Estimates for ideal, clean interfaces

Compound, Theory, Remark, Result
Fm-3m HfN(100)/Pnnm PtO2(110) junction, ML-r²SCAN+rVV10, this method failed a lab check: work of separation, work per unit area to separate the interface into two free surfaces 5.01 J m⁻²
R-3 MgTiO3(01-12) on Fm-3m LaN(100), ML-r²SCAN+rVV10, -, work per unit area to separate the interface into two free surfaces 2.7 J m⁻²
C2/c Li3TaO4(001)/I-42m Cu2CdGeTe4(001) junction, ML-r²SCAN+rVV10, -, work per unit area to separate the interface into two free surfaces 0.61 J m⁻²
Pm-3m FeCo(110)/I4/mmm Gd2BiO2(001) junction, ML-r²SCAN+rVV10, -, work per unit area to separate the interface into two free surfaces 2.93 J m⁻²
Fd-3m LiZn(100)/Fm-3m Xe(100) junction, ML-r²SCAN+rVV10, this method failed a lab check: work of separation, work per unit area to separate the interface into two free surfaces 0.17 J m⁻²
Fm-3m Co(111)/P6_222 TaGe2(0001) junction, ML-r²SCAN+rVV10, -, work per unit area to separate the interface into two free surfaces 3.78 J m⁻²
Zr(0001)/Mo2C(101), ML-r²SCAN+rVV10, "this method has passed no lab check, and failed one on pairs that react", reversible work per unit area to separate the interface into two free surfaces 4.65 J m⁻²
R-3m As(0001)/R-3m LaCuO2(01-12) junction, ML-r²SCAN+rVV10, this method failed a lab check: work of separation, work per unit area to separate the interface into two free surfaces 0.42 J m⁻²